Properties predicted by machine learning for possibly hypothetical materials (not calculations).

SrZr0.75Sn0.25O3/Ca0.5Pb0.5Hf0.75Ti0.25O3, coherently strained to (001)-oriented Ba0.5Ca0.5GeO3 | an ML model of a dielectric-dependent hybrid with spin–orbit coupling (remark: this method failed a lab check) | electron barrier from the first layer into the second -1.24 eV
YInO3/PbHfO3 on Ba0.5Sr0.5HfO3(001) | an ML model of a dielectric-dependent hybrid with spin–orbit coupling (remark: this method failed a lab check) | electron barrier from the first layer into the second -0.54 eV
K0.5Na0.5TaO3/LaAl0.5Y0.5O3, coherently strained to (001)-oriented SrSnO3 | an ML model of a dielectric-dependent hybrid with spin–orbit coupling (remark: this method failed a lab check) | electron barrier from the first layer into the second 2.86 eV
β-Al0.5In0.25Ga1.25O3/β-Al1.25Ga0.75O3, coherently strained to (−201)-oriented β-Al1.5Ga0.5O3 | an ML model of a dielectric-dependent hybrid with spin–orbit coupling (remark: this method failed a lab check) | electron barrier from the first layer into the second 0.93 eV